ML-r²SCAN gives AgO$_{5}$VZr (#15) an effective mass of a hole (m*$_{h}$) of 5 m₀.